# Machine-learning estimates for known or invented materials

amorphous In58Sn37Ge5 oxide by ML-r2SCAN meta-GGA (remark: a learned potential made the glass) → static dielectric constant 15.4
amorphous 41.8Al2O3-42.6SiO2-15.6GeO2 (mol%) by ML-r2SCAN meta-GGA (remark: a learned potential made the glass) → static dielectric constant 6.84